Estimates for ideal, clean interfaces

According to ML-predicted r2SCAN+rVV10, Ni3C (10-14) (R-3c) on top of BaTiO3 (11-20) (R3m) (remark: this method failed a lab check: work of separation) has a work of separation of 1.46 J/m².
At the ML-predicted r2SCAN+rVV10 level, PtCoO2 (01-12) (R-3m) on top of TaAs2 (20-1) (C2/m) shows a work of separation of 1.69 J/m².
At the ML-predicted r2SCAN+rVV10 level, Fm-3m PtSn2(111) on Im-3m W(110) shows a work of separation of 2.47 J/m².
At the ML-predicted r2SCAN+rVV10 level, Ti3SiC2 (0001) (P6_3/mmc) on top of LuS (100) (Fm-3m) shows a work of separation of 2.49 J/m².
At the ML-predicted r2SCAN+rVV10 level, ScRh3 (100) (Pm-3m) on top of Pd7Se4 (010) (P2_12_12) shows a work of separation of 3.03 J/m².
At the ML-predicted r2SCAN+rVV10 level, Y2C (0001) (R-3m) on top of Ba3As2O8 (0001) (R-3m) (remark: this method failed a lab check: work of separation) shows a work of separation of 0.52 J/m².
At the ML-predicted r2SCAN+rVV10 level, LiO (0001) (P6_3/mmc) on top of K2PtS2 (011) (Immm) shows a work of separation of 0.71 J/m².
According to ML-predicted r2SCAN+rVV10, MgAl2O4 (111) (Fd-3m) on top of MgB9N (0001) (R-3m) has a work of separation of 2.89 J/m².